Values estimated by a neural network for materials that may not exist (not simulated directly).

AgVF6 (silver vanadium fluoride) (#148) by ML-r²SCAN → formation energy per atom -2.56 eV per atom
bilayer SnNTeH3O3 by ML-r²SCAN+rVV10 (remark: this method failed a lab check) → energy per unit area required to separate the layers 0.437 J m-2
amorphous Sm0.9B0.1O1.5 on Si by ML-r²SCAN with hybrid band edges (remark: a learned potential made the glass; this method failed a lab check; 4f levels left out) → conduction band offset of Sm0.9B0.1O1.5 with respect to Si 1.71 eV
Zr5H2C3 (#166) by ML-r²SCAN (remark: without LO-TO splitting) → highest phonon wavenumber at q = 0 (without LO–TO splitting) 920 cm⁻¹
LaSc0.75In0.25O3/La0.5Bi0.5ScO3 on Ba0.5Sr0.5ZrO3(001) by an ML model of a dielectric-dependent hybrid + SOC (remark: this method failed a lab check) → valence band offset of LaSc0.75In0.25O3 with respect to La0.5Bi0.5ScO3 -0.62 eV
ZrCu3Al intermetallic (#12) by ML-r²SCAN → plasma frequency 3.61 eV
Mg2BiS3 (magnesium bismuth sulfide) (#2), (01-1) surface by ML-r²SCAN → ionisation energy 4.91 eV
a-Zn0.5La0.47Bi0.03O1.25 by ML-r²SCAN (remark: a learned potential made the glass) → static dielectric constant 20.6